At the ML-r²SCAN level, NpCa2LiO6 in R3, #146 shows a hole effective mass mp* of 6.1 m_e.
According to ML-r2SCAN+rVV10, Ba4AgBi2SbP2O7 in P-1 has a hole effective mass mp* of 0.84 m_e.
According to ML-r2SCAN+rVV10, Tl4TeI2 in I-42d, #122 has a hole effective mass mp* of 0.63 m_e.
According to ML-r²SCAN, VZrLiO5 in C2/c, #15 has a hole effective mass mp* of 2.67 m_e.
At the ML-r²SCAN level, SnMg4S6 in Cc, #9 shows a hole effective mass mp* of 2.01 m_e.
At the ML-r2SCAN, without spin-orbit coupling, averaged at 300 K, over all directions level, copper(II) niobate in P-1, #2 shows an average hole effective mass of 6.4 m_e.
At the ML-r2SCAN+rVV10 level, CuAgTl2I4 in I-42m, #121 shows a hole effective mass mp* of 1.59 m_e.
At the ML-r2SCAN+rVV10 level, BiAsO3 in P-1, #2 shows a hole effective mass mp* of 1.67 m_e.
At the ML-r²SCAN level, Mn2AlAg4Pd3F18 in P21/c shows a hole effective mass mp* of 8.4 m_e.
At the ML-r2SCAN+rVV10 level, TaBaCsSb2Se7 in P21/m, #11 shows a hole effective mass mp* of 1.09 m_e.
At the ML-r2SCAN+rVV10 level, Co3ZrHf2Sb3 in F-43m, #216 shows a hole effective mass mp* of 1.54 m_e.
According to ML-r2SCAN+rVV10, ZnAg2SiTe4 in I-4, #82 has a hole effective mass mp* of 0.49 m_e.
At the ML-r2SCAN+rVV10 level, Li3TeI in P21/m, #11 shows a hole effective mass mp* of 1.03 m_e.
At the ML-r²SCAN level, YCa6N5 in P63/mcm, #193 shows a hole effective mass mp* of 1.82 m_e.
According to ML-r2SCAN+U, V2BrClF4 in Pca21, #29 has a hole effective mass mp* of 9.5 m_e.
According to ML-r2SCAN+rVV10, BiAc2Tl3S6 in C2/m, #12 has a hole effective mass mp* of 0.53 m_e.
At the ML-r2SCAN+U level, V3Ta6O11 in P-3m1, #164 shows a hole effective mass mp* of 2.90 m_e.
At the ML-r²SCAN level, PdBi12HfLa12O40 in P-1, #2 shows a hole effective mass mp* of 4.9 m_e.
At the ML-r²SCAN level, Cs2Al2O9P2 in P-1, #2 shows a hole effective mass mp* of 12.2 m_e.
According to ML-r2SCAN+U, V2Mg9O12 in C2/m, #12 has a hole effective mass mp* of 14.3 m_e.
At the ML-r2SCAN+rVV10 level, BiCa2Ba2SbO in I4mm, #107 shows a hole effective mass mp* of 0.282 m_e.
At the ML-r²SCAN level, Na2PdSe2O8 in P-1, #2 shows a hole effective mass mp* of 10.4 m_e.
At the ML-r2SCAN+rVV10 level, RbPaTe3 in R-3 shows a hole effective mass mp* of 2.14 m_e.
At the ML-r2SCAN+rVV10, averaged at 300 K level, bismuth orthoniobate in P-1, #2 shows an average hole effective mass of 1.82 m_e.